According to ML-r2SCAN+U, with HSE06's ε∞, CuMoO3 in P-1 has a static dielectric constant of 17.8.
At the ML-r²SCAN level, CaMgNiH4 (calcium magnesium nickel hydride) in P213, cubic shows a static dielectric constant of 20.3.
According to ML-r2SCAN+U and HSE06, Fe(SeO4)F in C2/c, monoclinic has a static dielectric constant of 9.8.
At the ML-r2SCAN0 level, K3Rb3Sc2B4O12 in Pc, monoclinic shows a static dielectric constant of 8.1.
According to ML-r²SCAN, gallium borate in C2, monoclinic has a static dielectric constant of 6.00.
At the ML-r2SCAN and r2SCAN+rVV10 level, ScBiTe3 (scandium bismuth telluride) in C2/m, monoclinic shows a static dielectric constant of 34.7.
According to ML-r2SCAN and r2SCAN+rVV10, Mg2WSe4 (magnesium tungsten selenide) in I-42m, tetragonal has a static dielectric constant of 7.7.
At the ML-r2SCAN and HSE06 level, Nd2(C2O4)(HPO3)2·4H2O in P-1 shows a static dielectric constant of 6.15.
According to ML-r²SCAN, AlGa3Fe2F18 (aluminum gallium iron fluoride) in Cc, monoclinic has a static dielectric constant of 6.9.
According to ML-r²SCAN, CeTiO4 (cerium titanium oxide) in P2/c, monoclinic has a static dielectric constant of 39.0.
According to ML-r2SCAN+U, with HSE06's ε∞, In3CuS6 (indium copper sulfide) in P-1, triclinic has a static dielectric constant of 17.4.
According to ML-r2SCANh, Sr2ZnNi2(PO4)4 in P1, triclinic has a static dielectric constant of 11.0.